Surrogate-model predictions

polar orthorhombic HfO2, nearest-neighbor pair of a lithium interstitial and scandium replacing a hafnium atom by ML-estimated HSE06 -> equilibrium binding energy at the host's own trapped hole's level 0.05 eV